Task: estimate the ML-r²SCAN result for Cu2O4Zn3 (space group P1) (calculated at 300 K).
Answer: k_L (no isotope scattering) 5.0 W/m-K

Task: estimate the ML-HSE06 with spin–orbit coupling result for the Ge0.4375Si0.5625/AlSb0.125As0.875 heterojunction grown on Ge(110) (remark: this method failed a lab check).
Answer: valence band offset of Si0.5625Ge0.4375 with respect to AlAs0.875Sb0.125 0.52 eV